In0.125Al0.1875Ga0.6875N/In0.0625Ga0.9375N on GaN(10−10)
functional: ML-HSE06+SOC
remark: this method failed a lab check
VBO (In₀.₁₂₅Al₀.₁₈₇₅Ga₀.₆₈₇₅N relative to In₀.₀₆₂₅Ga₀.₉₃₇₅N): -0.07 eV

In₀.₂₅Al₀.₁₂₅Ga₀.₆₂₅N/InAlN (In fraction 0.25) grown on AlN(0001)
functional: ML-HSE06+SOC
remark: this method failed a lab check
VBO (In₀.₂₅Al₀.₁₂₅Ga₀.₆₂₅N relative to In₀.₂₅Al₀.₇₅N): 0.38 eV

ZnTe/In₀.₅₆₂₅Al₀.₄₃₇₅As₀.₈₁₂₅Sb₀.₁₈₇₅ grown on CdSe(001)
functional: ML-HSE06+SOC
remark: this method failed a lab check
VBO (ZnTe relative to In₀.₅₆₂₅Al₀.₄₃₇₅As₀.₈₁₂₅Sb₀.₁₈₇₅): -0.10 eV

ZnMgTe (Zn fraction 0.75)/AlInP (Al fraction 0.8125) grown on GaAs(001)
functional: ML-HSE06+SOC
remark: this method failed a lab check
VBO (Zn₀.₇₅Mg₀.₂₅Te relative to Al₀.₈₁₂₅In₀.₁₈₇₅P): 0.99 eV

Zn₀.₇₅Cd₀.₂₅S₀.₇₅Te₀.₂₅/AlAs grown on GaAs₀.₃₁₂₅P₀.₆₈₇₅(001)
functional: ML-HSE06+SOC
remark: this method failed a lab check
VBO (Zn₀.₇₅Cd₀.₂₅S₀.₇₅Te₀.₂₅ relative to AlAs): -0.26 eV

MgSe/ZnS0.375Te0.625 on MgSe(110)
functional: ML-HSE06+SOC
remark: this method failed a lab check
VBO (MgSe relative to ZnS₀.₃₇₅Te₀.₆₂₅): -1.57 eV

GaAsSb (Sb fraction 0.5)/InGaP (In fraction 0.875) grown on InP(001)
functional: ML-HSE06+SOC
remark: this method failed a lab check
VBO (GaAs₀.₅Sb₀.₅ relative to In₀.₈₇₅Ga₀.₁₂₅P): 0.77 eV

Al0.1875Ga0.8125As/Hg0.5625Zn0.4375Se on Ge(110)
functional: ML-HSE06+SOC
remark: this method failed a lab check
VBO (Al₀.₁₈₇₅Ga₀.₈₁₂₅As relative to Hg₀.₅₆₂₅Zn₀.₄₃₇₅Se): 0.13 eV

GaAsP (P fraction 0.1875)/Ga₀.₂₅Al₀.₇₅As₀.₈₇₅P₀.₁₂₅ grown on InP(110)
functional: ML-HSE06+SOC
remark: this method failed a lab check
VBO (GaAs₀.₈₁₂₅P₀.₁₈₇₅ relative to Ga₀.₂₅Al₀.₇₅As₀.₈₇₅P₀.₁₂₅): 0.39 eV

GeSn (Sn fraction 0.0625)/GaAsSb (Sb fraction 0.5) grown on InP(110)
functional: ML-HSE06+SOC
remark: this method failed a lab check
VBO (Ge₀.₉₃₇₅Sn₀.₀₆₂₅ relative to GaAs₀.₅Sb₀.₅): 0.31 eV

Al₀.₀₆₂₅Ga₀.₉₃₇₅As₀.₃₁₂₅P₀.₆₈₇₅/Al₀.₂₅Ga₀.₇₅As₀.₂₅P₀.₇₅ grown on AlAs₀.₁₈₇₅P₀.₈₁₂₅(001)
functional: ML-HSE06+SOC
remark: this method failed a lab check
VBO (Al₀.₀₆₂₅Ga₀.₉₃₇₅As₀.₃₁₂₅P₀.₆₈₇₅ relative to Al₀.₂₅Ga₀.₇₅As₀.₂₅P₀.₇₅): 0.15 eV

In0.125Al0.875Sb/AlSb on GaSb(001)
functional: ML-HSE06+SOC
remark: this method failed a lab check
VBO (In₀.₁₂₅Al₀.₈₇₅Sb relative to AlSb): 0.11 eV

Ge/Si0.46875Ge0.53125 on GaAs(110)
functional: ML-HSE06+SOC
remark: this method failed a lab check
VBO (Ge relative to Si₀.₄₆₈₇₅Ge₀.₅₃₁₂₅): 0.31 eV

In₀.₁₂₅Al₀.₅Ga₀.₃₇₅Sb/InGaAs (In fraction 0.0625) grown on In₀.₃₁₂₅Al₀.₆₈₇₅P(001)
functional: ML-HSE06+SOC
remark: this method failed a lab check
VBO (In₀.₁₂₅Al₀.₅Ga₀.₃₇₅Sb relative to In₀.₀₆₂₅Ga₀.₉₃₇₅As): 1.00 eV

GaAs/InAlP (In fraction 0.5) grown on In₀.₃₇₅Ga₀.₆₂₅As(001)
functional: ML-HSE06+SOC
remark: this method failed a lab check
VBO (GaAs relative to In₀.₅Al₀.₅P): 0.73 eV

MgSSe (Se fraction 0.1875)/AlAsSb (Sb fraction 0.0625) grown on InAs₀.₆₂₅P₀.₃₇₅(001)
functional: ML-HSE06+SOC
remark: this method failed a lab check
VBO (MgS₀.₈₁₂₅Se₀.₁₈₇₅ relative to AlAs₀.₉₃₇₅Sb₀.₀₆₂₅): -1.90 eV

HgMgSe (Hg fraction 0.6875)/In₀.₇₅Al₀.₁₈₇₅Ga₀.₀₆₂₅As grown on In₀.₃₁₂₅Ga₀.₆₈₇₅Sb(001)
functional: ML-HSE06+SOC
remark: this method failed a lab check
VBO (Hg₀.₆₈₇₅Mg₀.₃₁₂₅Se relative to In₀.₇₅Al₀.₁₈₇₅Ga₀.₀₆₂₅As): -0.45 eV

GaAs0.75P0.25/In0.375Al0.625P on GaAs(110)
functional: ML-HSE06+SOC
remark: this method failed a lab check
VBO (GaAs₀.₇₅P₀.₂₅ relative to In₀.₃₇₅Al₀.₆₂₅P): 0.72 eV

SiGe (Ge fraction 0.9375)/Al₀.₉₃₇₅Ga₀.₀₆₂₅As₀.₁₂₅P₀.₈₇₅ grown on Si₀.₂₁₈₇₅Ge₀.₇₈₁₂₅(001)
functional: ML-HSE06+SOC
remark: this method failed a lab check
VBO (Si₀.₀₆₂₅Ge₀.₉₃₇₅ relative to Al₀.₉₃₇₅Ga₀.₀₆₂₅As₀.₁₂₅P₀.₈₇₅): 1.42 eV

In₀.₄₃₇₅Al₀.₀₆₂₅Ga₀.₅P/CdSe grown on Zn₀.₀₆₂₅Cd₀.₉₃₇₅Se(110)
functional: ML-HSE06+SOC
remark: this method failed a lab check
VBO (In₀.₄₃₇₅Al₀.₀₆₂₅Ga₀.₅P relative to CdSe): 0.60 eV

In₀.₆₂₅Al₀.₁₈₇₅Ga₀.₁₈₇₅As/InGaP (In fraction 0.875) grown on InP(001)
functional: ML-HSE06+SOC
remark: this method failed a lab check
VBO (In₀.₆₂₅Al₀.₁₈₇₅Ga₀.₁₈₇₅As relative to In₀.₈₇₅Ga₀.₁₂₅P): 0.33 eV

InAlN (In fraction 0.3125)/InAlN (In fraction 0.1875) grown on AlN(10−10)
functional: ML-HSE06+SOC
remark: this method failed a lab check
VBO (In₀.₃₁₂₅Al₀.₆₈₇₅N relative to In₀.₁₈₇₅Al₀.₈₁₂₅N): 0.30 eV

InGaP (In fraction 0.5)/In₀.₈₇₅Al₀.₁₂₅As₀.₉₃₇₅P₀.₀₆₂₅ grown on GaAs₀.₃₇₅Sb₀.₆₂₅(001)
functional: ML-HSE06+SOC
remark: this method failed a lab check
VBO (In₀.₅Ga₀.₅P relative to In₀.₈₇₅Al₀.₁₂₅As₀.₉₃₇₅P₀.₀₆₂₅): -0.18 eV

InGaSb (In fraction 0.4375)/InGaAs (In fraction 0.625) grown on Al₀.₀₆₂₅Ga₀.₉₃₇₅Sb(001)
functional: ML-HSE06+SOC
remark: this method failed a lab check
VBO (In₀.₄₃₇₅Ga₀.₅₆₂₅Sb relative to In₀.₆₂₅Ga₀.₃₇₅As): 0.58 eV